# Estimates from a network trained on simulations for materials that may not exist (not first-principles results)

When the (110) surface of NaAgSnAs2S5 (C2/c) is calculated with ML-r2SCAN, the valence band maximum below the vacuum level is 5.17 eV.
When a (001) slab of LaSbTe3 (Pnma) is calculated with ML-r2SCAN+D4, the valence band maximum below the vacuum level is 5.15 eV.